Estimates from a network trained on simulations for materials that may not exist (not first-principles results)

Task: estimate the ML-r2SCAN+rVV10 result for cubic Mg4PoTeSe2 (space group P-43m).
Answer: shear elastic modulus 14.2 GPa